Machine-learning estimates, not calculations

La(001) on PdCoO2(01−11) (delafossite structure)
functional: ML-predicted r2SCAN+rVV10
remark: this method has passed no lab check, and failed one on pairs that react
work of separation: 3.9 J/m2

LaRu2(100)/NaTmS2(10-14) interface
functional: ML-predicted r2SCAN+rVV10
remark: this method failed a lab check: work of separation
work of separation: 1.65 J/m2

boron subarsenide (01-12)/strontium cyanamide (01-12) interface
functional: ML-predicted r2SCAN+rVV10
work of separation: 1.38 J/m2

titanium diselenide (0001)/trigonal lanthanum oxide (0001) interface
functional: ML-predicted r2SCAN+rVV10
remark: this method failed a lab check: work of separation
work of separation: 0.41 J/m2

hafnium carbide (100)/Ba4Sb2O(001) interface
functional: ML-predicted r2SCAN+rVV10
remark: this method failed a lab check: work of separation
work of separation: 0.67 J/m2

iridium oxide (100)/cobalt disilicide (110) interface
functional: ML-predicted r2SCAN+rVV10
work of separation: 3.68 J/m2

disilicon dinitride oxide (100)/barium magnesium tungstate (111) interface
functional: ML-predicted r2SCAN+rVV10
work of separation: 1.32 J/m2

TmTl(110)/LaZn5(0001) interface
functional: ML-predicted r2SCAN+rVV10
work of separation: 2.25 J/m2

P4/mcc NbTe4(110) on P42/mnm Ti2N(111)
functional: ML-predicted r2SCAN+rVV10
work of separation: 2.61 J/m2

hafnium digermanide (010)/vanadium nitride (100) interface
functional: ML-predicted r2SCAN+rVV10
work of separation: 2.08 J/m2

diamond-type carbon(110) covered by sodium(110)
functional: ML-predicted r2SCAN+rVV10
remark: this method failed its lab check
work of separation: 1.56 J/m2

P63/mmc NbSe2(0001) on Fm-3m Cs2ZrCl6(100)
functional: ML-predicted r2SCAN+rVV10
remark: this method failed a lab check: work of separation
work of separation: 0.14 J/m2

Fd-3m LiGa(110) on I4/mmm Bi2O2Te(103)
functional: ML-predicted r2SCAN+rVV10
remark: this method failed a lab check: work of separation
work of separation: 1.16 J/m2

cesium fluoride (100)/hexagonal cadmium sulfide (10-10) interface
functional: ML-predicted r2SCAN+rVV10
work of separation: 0.46 J/m2

Im-3m V(110) on Fm-3m PtIn2(110)
functional: ML-predicted r2SCAN+rVV10
work of separation: 3.18 J/m2

Pt5Se4(001)/YAg(111) interface
functional: ML-predicted r2SCAN+rVV10
work of separation: 2.84 J/m2

Cmce Ga(111) on P63/mmc Ti2GaN(0001)
functional: ML-predicted r2SCAN+rVV10
work of separation: 3.95 J/m2

P42/mnm SnO2(100) on P63/mmc GaS(0001)
functional: ML-predicted r2SCAN+rVV10
work of separation: 0.29 J/m2

I-4 Ti3Ge(110) on Fm-3m Ag(110)
functional: ML-predicted r2SCAN+rVV10
work of separation: 2.3 J/m2

Mo3Ga(111)/magnesium chloride (0001) interface
functional: ML-predicted r2SCAN+rVV10
remark: this method failed a lab check: work of separation
work of separation: 0.6 J/m2

Ti3O(0001)/HfMo2(111) interface
functional: ML-predicted r2SCAN+rVV10
work of separation: 5.75 J/m2

zirconium diboride (10-11)/thallium bromide (110) interface
functional: ML-predicted r2SCAN+rVV10
remark: this method failed a lab check: work of separation
work of separation: 0.97 J/m2

B-terminated scandium diboride (11−21) covered by gallium(010)
functional: ML-predicted r2SCAN+rVV10
remark: this method has passed no lab check, and failed one on pairs that react
work of separation: 2.5 J/m2

sodium bromide (100)/barium zincate (01-12) interface
functional: ML-predicted r2SCAN+rVV10
work of separation: 0.67 J/m2

P21/m TaSe3(001) on P-3m1 CaZn2P2(0001)
functional: ML-predicted r2SCAN+rVV10
remark: this method failed a lab check: work of separation
work of separation: 0.52 J/m2

PdCu3(110)/cesium hexachloroplatinate (110) interface
functional: ML-predicted r2SCAN+rVV10
remark: this method failed a lab check: work of separation
work of separation: 0.64 J/m2

yttrium dihydride (111)/tantalum disilicide (0001) interface
functional: ML-predicted r2SCAN+rVV10
work of separation: 2.47 J/m2

aluminum(111)/ScRh3(111) interface
functional: ML-predicted r2SCAN+rVV10
work of separation: 4.6 J/m2

lithium hexafluorozirconate (10-10)/CsS(010) interface
functional: ML-predicted r2SCAN+rVV10
work of separation: 0.31 J/m2

I4/m Ta4N5(001) on Fm-3m CaTe(100)
functional: ML-predicted r2SCAN+rVV10
remark: this method failed a lab check: work of separation
work of separation: 0.86 J/m2

tungsten diselenide (0001)/barium magnesium tungstate (111) interface
functional: ML-predicted r2SCAN+rVV10
work of separation: 0.46 J/m2

titanium monosilicide (110)/Pd2Ge(10-10) interface
functional: ML-predicted r2SCAN+rVV10
work of separation: 2.97 J/m2